Rough figures, taken from calculations and perturbed at random

Task: estimate the approximate HSE06 result for a pair made of Hf-site Al and Hf-site Y in monoclinic hafnium(IV) oxide [P2$_{1}$/c, No. 14] (remark: the host may rearrange around Al_Hf–Y_Hf(0); the host may rearrange around Al_Hf(+1)).
Answer: binding energy (positive if they attract) (Al_Hf(+1) + Y_Hf(-1) → Al_Hf–Y_Hf(0)) 1.6 eV

Q: What does approximate HSE06 give for a pair made of a H interstitial defect and a H interstitial defect in ordered Hf$_{0.5}$Zr$_{0.5}$O$_{2}$ [Pc, No. 7] (chemically ordered alloy)?
A: The binding energy (positive if they attract) (H_i(-1) + H_i(+1) → H_i–H_i(0)) is 0.06 eV.